* amorphous W90Zr10 oxide: ML-r2SCAN (remark: a learned potential made the glass) static relative permittivity 11.9
* amorphous Si86Mg14 oxynitride with 45% N: ML-r2SCAN (remark: a learned potential made the glass) static relative permittivity 6.91
* glassy (P2O5)0.239(ZnO)0.394(Ga2O3)0.169(HfO2)0.197: ML-r2SCAN (remark: a learned potential made the glass) static relative permittivity 9.1
* glassy (WO3)0.864(Lu2O3)0.136: ML-r2SCAN (remark: a learned potential made the glass) static relative permittivity 10.0
* glassy (SiO2)0.599(Al2O3)0.274(ZrO2)0.127: ML-r2SCAN (remark: a learned potential made the glass) static relative permittivity 6.57
* glassy (Al2O3)0.439(HfO2)0.518(TiO2)0.043: ML-r2SCAN (remark: a learned potential made the glass) static relative permittivity 12.9
* glassy (HfO2)0.637(Al2O3)0.25(SiO2)0.112: ML-r2SCAN (remark: a learned potential made the glass) static relative permittivity 13.4
* glassy Al0.86Ta0.12Hf0.02O1.126N0.336: ML-r2SCAN (remark: a learned potential made the glass) static relative permittivity 10.7
* glassy Si0.55Al0.31Y0.14O0.71N0.71: ML-r2SCAN (remark: a learned potential made the glass) static relative permittivity 9.7
* glassy (ZnO)0.479(GeO2)0.255(WO3)0.202(In2O3)0.064: ML-r2SCAN (remark: a learned potential made the glass) static relative permittivity 11.9
* amorphous Si74B13Ti9Hf4 oxynitride with 25% N: ML-r2SCAN (remark: a learned potential made the glass) static relative permittivity 5.98
* amorphous Ge33Ga29Zn29Ba9 oxide: ML-r2SCAN (remark: a learned potential made the glass) static relative permittivity 10.6
* glassy Zr0.41Ba0.38Lu0.17Si0.04O0.952N0.389: ML-r2SCAN (remark: a learned potential made the glass) static relative permittivity 17.9
* glassy Si0.65Mg0.35O1.2N0.3: ML-r2SCAN (remark: a learned potential made the glass) static relative permittivity 7.10
* glassy Mg0.54Si0.46O0.584N0.584: ML-r2SCAN (remark: a learned potential made the glass) static relative permittivity 9.5
* glassy Ge25Te32Se43: ML-r2SCAN (remark: a learned potential made the glass) static relative permittivity 13.1
* glassy Ga19Se42S39: ML-r2SCAN (remark: a learned potential made the glass) static relative permittivity 9.4
* glassy Si0.83W0.1B0.07O1.011N0.703: ML-r2SCAN (remark: a learned potential made the glass) static relative permittivity 6.33
* glassy Si42C41H17 (at.%, density 2.109 g/cm³): ML-r2SCAN (remark: a learned potential made the glass) static relative permittivity 8.6
* glassy (In2O3)0.266(ZnO)0.481(MgO)0.253: ML-r2SCAN (remark: a learned potential made the glass) static relative permittivity 13.6
* amorphous Si79Hf15B6 oxynitride with 44% N: ML-r2SCAN (remark: a learned potential made the glass) static relative permittivity 7.47
* amorphous In68Sn25Zn7 oxide: ML-r2SCAN (remark: a learned potential made the glass) static relative permittivity 15.8
* amorphous Ta49Si28Fe18Hf5 oxide: ML-r2SCAN (remark: a learned potential made the glass) static relative permittivity 11.8
* glassy (Al2O3)0.47(Y2O3)0.239(HfO2)0.291: ML-r2SCAN (remark: a learned potential made the glass) static relative permittivity 13.3